ML estimates.

Compound; Space group; System; Method; Remark; Result
VCu2Rb2Te4; C222, No. 21; -; ML-r²SCAN+rVV10; -; plasma frequency 1.17 eV
PtTiMn4; F-43m; -; ML-r2SCAN; -; energy of formation -0.24 eV/atom
Mg4SeO3; P-43m, No. 215; Se vacancy (VSe); ML-HSE06; further charges may be stable; transition level above valence band (0/-1) 4.20 eV
LiSr2BiSe; P21/m; Se on Li's site; ML-HSE06; further charges may be stable; transition level above valence band (0/-1) 0.50 eV
Ti2ZrHfAs2; I4mm, No. 107; (112) facet; ML-r2SCAN; -; surface energy 1.74 J/m2
La6Sb3O; Cmc2_1, No. 36; -; ML-r2SCAN; -; estimated band gap 0.00 eV
ordered MgTe0.5S0.5; I-42d, No. 122; S vacancy (VS), in the growth that favours it most; ML-r²SCAN+rVV10 with HSE06 band edges; further charges may be stable; formation energy with Fermi level in mid gap 1.32 eV
Fm-3m Ag(111) on P3221 SiO2(01-11); -; -; ML-r²SCAN+rVV10; this method failed a lab check; work of separation 0.97 J/m²
bismuth oxyselenide; P-3m1, No. 164; (01-11) facet; ML-r2SCAN; -; ionization energy 5.00 eV
ScFeLa2O6; P2_1/c, No. 14; -; ML-r²SCAN+U and HSE06; -; static permittivity 30.2
Pm-3m LaPd3(111) on Pm-3m Ca3BiN(100); -; -; ML-r²SCAN+rVV10 with HSE06 band edges; this method failed a lab check; electron barrier 0.84 eV
Ru(0001) on BaF2(111) (fluorite structure); -; -; ML-r²SCAN+rVV10 with HSE06 band edges; -; electron barrier 3.39 eV
HfSr2O4; I4/mmm, No. 139; O interstitial (O_{i}), in the growth that favours it most; ML-r²SCAN with HSE06 band edges; further charges may be stable; formation energy with Fermi level in mid gap 0.63 eV
Ga2LiAsSe2; I-4m2, No. 119; -; ML-r2SCAN; -; energy of formation -0.84 eV/atom
amorphous Sn6Sb30Se64 (at.%); -; -; ML-r²SCAN+rVV10; a learned potential made the glass; formation energy -0.18 eV/atom
Zn12MnMg3S16; I-4m2, No. 119; -; ML-HSEsol; -; estimated band gap 3.35 eV
lanthanum(III) oxide; P-3m1, No. 164; interstitial H (H_{i}), in the growth that favours it most; ML-r²SCAN with HSE06 band edges; further charges may be stable; formation energy with Fermi level in mid gap 1.01 eV
ZrHfBa2P4; R3, No. 146; -; ML-r2SCAN; -; mean electron mass 0.39 m_e
Ge0.875Sn0.125/AlP heterostructure, coherently strained to (001)-oriented AlAs0.25P0.75; -; -; ML-HSE06 with spin–orbit coupling; this method failed a lab check; hole barrier from the first layer into the second 2.04 eV
Mo (111)/single-layer WS2 junction; -; -; ML-r²SCAN+rVV10; -; unrelaxed work of separation 1.58 J/m²
MoCd3As5; P6_422, No. 181; neutral As vacancy (VAs), As-rich; ML-r²SCAN+rVV10; -; defect formation energy 1.46 eV
V2C (110) (Pbcn)/Se (10-10) (P3_121); -; -; ML-r²SCAN+rVV10; this method failed a lab check; work of separation 4.92 J/m²
Ca3WAu6F30; P-1; -; ML-r²SCAN+rVV10; -; bulk modulus 24.7 GPa
RuB2 on diamond(110); -; -; ML-r2SCAN; -; interface energy 4.22 J/m²
Na4Ba2SrAs4; Immm; O on Ba's site, in the growth that favours it most; ML-r²SCAN+rVV10 with HSE06 band edges; further charges may be stable; formation energy with Fermi level in mid gap 2.38 eV
TaHfCuTe5; R3m, No. 160; (0001) facet; ML-RPBE; -; adsorption energy of H by RPBE 0.70 eV
B6O (01-12) (R-3m) deposited on MoSe2 (0001) (P6_3/mmc); -; -; ML-r²SCAN+rVV10 with HSE06 band edges; -; valence offset (film less substrate) -0.85 eV
a-Hf19.5Zr14.5Te4.2O32.8N29.1; -; -; ML-r²SCAN+rVV10; a learned potential made the glass; formation energy -2.56 eV/atom
SnIn2Hf9; Cmmm, No. 65; -; ML-r2SCAN; -; estimated band gap 0.00 eV
elemental manganese; Im-3m, No. 229; dilute-limit Ag incorporation; ML-r2SCAN; -; heat of solution from its element 0.66 eV
Ga (100) (Cmce)/HfO2 (001) (P4_2/nmc) interface, coincidence cell 2; -; -; ML-r²SCAN+rVV10 with HSE06 band edges; this method failed a lab check; electron barrier 1.45 eV
CaMg3; Pm-3m, No. 221; migration of the Mg vacancy, path: the easiest; ML-r²SCAN on a learned potential's paths; -; migration barrier 0.41 eV